Properties predicted by machine learning for possibly hypothetical materials (not calculations).

When Ni2PdZn [P4/mmm] is calculated with ML-r²SCAN, the elastic constant (C66) is 99.8 GPa. We ran ML-r²SCAN on Cr₂Rh₃Sn [Cmmm] and found that its elastic constant (C44) is 120.6 GPa. When AlLaO₆RuSr [P2] is calculated with ML-r²SCAN, the lead of parallel spins over the best other order is -1 meV per magnetic atom. When GeSc₄Se₂ [Cmcm] is calculated with ML-r²SCAN, the elastic constant (C44) is 32.5 GPa.